Machine-learning estimates (not simulated directly).

Crystal & Theory & Remark & Effective work function [eV] \\
\hline
crystalline ZrV on amorphous Al2O3 with 4.5 O/nm² between them & ML-r²SCAN & a learned potential made the glass; this method failed a lab check & 3.47 \\
crystalline Al$_3$Mo in contact with a-Al$_2$O$_3$ & ML-r²SCAN & a learned potential made the glass; this method failed a lab check & 3.78 \\
SiSb in contact with a-SiO$_2$ & ML-r²SCAN & a learned potential made the glass; this method failed a lab check & 4.07 \\
largely disordered Hf$_3$Cr in contact with a-HfSiO$_4$, with 7 O/nm² at the interface & ML-r²SCAN & a learned potential made the glass; this method failed a lab check & 3.81 \\
LuPb in contact with a-Al$_2$O$_3$, with 7 O/nm² at the interface & ML-r²SCAN & a learned potential made the glass; this method failed a lab check & 3.94 \\
Mn$_3$Ti in contact with a-Al$_2$O$_3$ & ML-r²SCAN & a learned potential made the glass; this method failed a lab check & 3.89 \\
largely disordered BeW in contact with a-HfO$_2$ & ML-r²SCAN & a learned potential made the glass; this method failed a lab check & 3.88 \\
BaTi in contact with a-HfO$_2$, with 2 O/nm² at the interface & ML-r²SCAN & a learned potential made the glass; this method failed a lab check & 3.27 \\